Estimates, from a fitted model

# ML-estimated index n; ML-estimated linear coefficient of thermal expansion [ppm/K]
K2Mg0.15Ni1.85S3O12 1.60, 17.0
CsPbBr2.71Cl0.29 2.02, 31.0
Ca0.7725Mg0.115Sr0.2575Mn0.84Fe0.015C2O6 1.69, 13.2
Br3Rh 2.62, 22.5
SrSm2CuO5 2.15, 10.1
Rb2Hf0.992Re0.008Cl6 1.65, 34.3
KNiC2NO4 1.63, 18.9
LiBSn3O8 1.88, 8.8
K8Ni3SeO10 1.65, 27.5
(NH4)2CF6 1.35, 34.4
Cs2Mn2Se3O12 1.69, 22.9
Cs3Al2Ag3F12 1.51, 20.1
Ca3Cr2(OH)12 1.72, 17.5
Rb2Mn2Se3O12 1.69, 22.9
Cd2MgAs2(H2O5)2 1.72, 10.0
Cd(NbO3)2 2.29, 7.0
Sr3LaGaSbAs3 3.50, 14.4
K2H4WO6 (Pbca) 1.58, 28.5
CdGa2F8 1.46, 13.1
MnH4TeO3F4 1.59, 21.5
InH3Cl2O8 1.60, 33.2
TmBr3 (C2/m) 1.86, 23.9
H8BeAg0.08N1.92F4 1.39, 26.3
NaCeSe2 2.26, 16.0